Surrogate-model predictions

formula & method & remark & work of separation [J/m²] \\
\hline
cubic FeRh(110)/hexagonal NiAs(10-10) interface & ML-estimated r2SCAN+rVV10 & - & 2.67 \\
Ti(0001) on OsB2(110) (ruthenium diboride structure) & ML-estimated r2SCAN+rVV10 & this method has passed no lab check, and failed one on pairs that react & 5.48 \\
hexagonal Ti2GaN(0001)/cubic C(111) interface & ML-estimated r2SCAN+rVV10 & this method failed a lab check: work of separation & 7.08 \\
cubic V(111)/orthorhombic CrB(010) interface & ML-estimated r2SCAN+rVV10 & - & 5.59 \\
cubic Ag(111)/monoclinic In2Si2O7(110) interface & ML-estimated r2SCAN+rVV10 & this method failed a lab check: work of separation & 0.98 \\
Pm-3n Mo3Ga(111) on R-3m RbDyO2(0001) & ML-estimated r2SCAN+rVV10 & this method failed a lab check: work of separation & 0.54 \\
cubic BeSe(110)/orthorhombic Sr3GeO(100) interface & ML-estimated r2SCAN+rVV10 & - & 0.81 \\
hexagonal Ti2AlC(0001)/hexagonal CdS(0001)A interface & ML-estimated r2SCAN+rVV10 & this method failed a lab check: work of separation & 3.59 \\
NiAl(110) on C49-structured HfSi2(111) & ML-estimated r2SCAN+rVV10 & this method has passed no lab check, and failed one on pairs that react & 2.61 \\
orthorhombic Ta5B6(010)/cubic LiCl(100) interface & ML-estimated r2SCAN+rVV10 & this method failed a lab check: work of separation & 0.32 \\
Im-3m Mo(111) on Im-3m Cr(100) & ML-estimated r2SCAN+rVV10 & - & 3.98 \\
tetragonal W5Si3(100)/cubic V(100) interface & ML-estimated r2SCAN+rVV10 & - & 3.9 \\
Fm-3m Ir(100) on Fm-3m BaSe(100) & ML-estimated r2SCAN+rVV10 & this method failed a lab check: work of separation & 1.56 \\
tetragonal ZrH2(101)/hexagonal YB2(10-10) interface & ML-estimated r2SCAN+rVV10 & - & 3.8 \\
Im-3m Nb(111) on I4/mmm Ca4As2O(101) & ML-estimated r2SCAN+rVV10 & this method failed a lab check: work of separation & 1.89 \\
monoclinic Pt5Se4(001)/hexagonal PtSb(10-10) interface & ML-estimated r2SCAN+rVV10 & - & 0.92 \\